Surrogate-model predictions

We ran ML-estimated r²SCAN+rVV10 on a L12 NbIr3(111)/hexagonal lead iodide (0001) stack (remark: this method failed a lab check: work of separation) and found that its ideal work of separation is 0.6 J m-2.

When a C15 LuIr2(111)/orthorhombic IrGe(101) stack is calculated with ML-estimated r²SCAN+rVV10, the ideal work of separation is 3.7 J m-2.

We ran ML-estimated r²SCAN+rVV10 on an orthorhombic dicalcium germanide (100)/cubic lithium antimonide (100) stack and found that its ideal work of separation is 1.5 J m-2.

When a cubic FeNi3(100)/tetragonal Nb3Si(100) stack is calculated with ML-estimated r²SCAN+rVV10, the ideal work of separation is 4.5 J m-2.

We ran ML-estimated r²SCAN+rVV10 on a PbFCl-type neodymium oxychloride (001)/cubic lead sulfide (100) stack and found that its ideal work of separation is 0.5 J m-2.

When a fcc platinum(100)/hexagonal calcium monophosphide (10-10) stack is calculated with ML-estimated r²SCAN+rVV10 (remark: this method failed a lab check: work of separation), the ideal work of separation is 3.4 J m-2.

When Fm-3m Rh(100) on Fm-3m NaBr(110) is calculated with ML-estimated r²SCAN+rVV10 (remark: this method failed a lab check: work of separation), the ideal work of separation is 0.8 J m-2.

When an orthorhombic YGe(111)/trigonal praseodymium(III) oxide (0001) stack is calculated with ML-estimated r²SCAN+rVV10 (remark: this method failed a lab check: work of separation), the ideal work of separation is 1.3 J m-2.

We ran ML-estimated r²SCAN+rVV10 on an orthorhombic SrNbO3(010)/orthorhombic bismuth metasilicate (110) stack (remark: this method failed a lab check: work of separation) and found that its ideal work of separation is 1.9 J m-2.

When Pbam Ti9Se2(100) on I41/a CaWO4(112) is calculated with ML-estimated r²SCAN+rVV10 (remark: this method failed a lab check: work of separation), the ideal work of separation is 2.2 J m-2.

We ran ML-estimated r²SCAN+rVV10 on an orthorhombic iron diselenide (101)/orthorhombic copper antimony disulfide (001) stack and found that its ideal work of separation is 0.4 J m-2.

When Ccce AuSn4(010) on Pm-3m MgPd(110) is calculated with ML-estimated r²SCAN+rVV10, the ideal work of separation is 1.6 J m-2.

When cobalt aluminide (110) in contact with aluminum nitride (11−20) (wurtzite type) is calculated with ML-estimated r²SCAN+rVV10 (remark: this method failed its lab check), the ideal work of separation is 2 J m-2.

We ran ML-estimated r²SCAN+rVV10 on a fcc platinum(111)/tetragonal platinum(II) sulfide (001) stack (remark: this method failed a lab check: work of separation) and found that its ideal work of separation is 1.8 J m-2.

We ran ML-estimated r²SCAN+rVV10 on lanthanum(111) in contact with hafnium oxide (110) (polar orthorhombic hafnia structure) (remark: this method failed a lab check: a work of adhesion's change between two substrates) and found that its ideal work of separation is 1.8 J m-2.

We ran ML-estimated r²SCAN+rVV10 on a cubic scandium antimonide (100)/hexagonal titanium(0001) stack and found that its ideal work of separation is 2.6 J m-2.

When Pa-3 CuS2(110) on R-3m B13C2(01-12) is calculated with ML-estimated r²SCAN+rVV10, the ideal work of separation is 2.7 J m-2.

We ran ML-estimated r²SCAN+rVV10 on an orthorhombic beryllium silicon nitride (100)/orthorhombic germanium monosulfide (100) stack and found that its ideal work of separation is 1.2 J m-2.

We ran ML-estimated r²SCAN+rVV10 on a cubic NiMnSb(111)/β-W(111) stack and found that its ideal work of separation is 4.9 J m-2.

When a tetragonal InGaP2(100) [zincblende (110)]/cubic magnesium aluminate (110) stack is calculated with ML-estimated r²SCAN+rVV10, the ideal work of separation is 1.2 J m-2.

When a cubic SrTl(111)/cubic germanium(100) stack is calculated with ML-estimated r²SCAN+rVV10 (remark: this method failed a lab check: work of separation), the ideal work of separation is 1.8 J m-2.

When Im-3m Na(110) on P-31m Ta2N(11-2-1) is calculated with ML-estimated r²SCAN+rVV10, the ideal work of separation is 1.2 J m-2.

We ran ML-estimated r²SCAN+rVV10 on a tetragonal molybdenum disilicide (110)/cubic gallium arsenide (111)B stack (remark: this method failed a lab check: work of separation) and found that its ideal work of separation is 1.7 J m-2.

When Cu3Au(111) in contact with molybdenum trioxide (100) (molybdite type) is calculated with ML-estimated r²SCAN+rVV10 (remark: this method failed a lab check: a work of adhesion's change between two substrates), the ideal work of separation is 0.8 J m-2.

When Pbca ZnSb(100) on Cmc21 Si2N2O(110) is calculated with ML-estimated r²SCAN+rVV10, the ideal work of separation is 0.9 J m-2.

We ran ML-estimated r²SCAN+rVV10 on an orthorhombic Cu3Sn(001)/A15 Nb3Au(100) stack and found that its ideal work of separation is 3 J m-2.

When a monoclinic titanium monoxide (201)/orthorhombic scandium monosilicide (010) stack is calculated with ML-estimated r²SCAN+rVV10, the ideal work of separation is 1.9 J m-2.

When a hexagonal ruthenium(10-11)/cubic beryllium sulfide (100) stack is calculated with ML-estimated r²SCAN+rVV10 (remark: this method failed a lab check: work of separation), the ideal work of separation is 2.3 J m-2.

We ran ML-estimated r²SCAN+rVV10 on cerium(111) in contact with Al-terminated Ta2AlC(0001) (211 MAX type) (remark: this method has passed no lab check, and failed one on pairs that react) and found that its ideal work of separation is 2.8 J m-2.

We ran ML-estimated r²SCAN+rVV10 on P63/mmc Ti2AlN(0001) on F-43m ThNiSn(110) (remark: this method failed a lab check: work of separation) and found that its ideal work of separation is 3.1 J m-2.

When a cubic titanium carbide (100)/orthorhombic BaPd(010) stack is calculated with ML-estimated r²SCAN+rVV10, the ideal work of separation is 1.1 J m-2.

When a hexagonal LaCu2(10-10)/B2 YAg(111) stack is calculated with ML-estimated r²SCAN+rVV10, the ideal work of separation is 2.9 J m-2.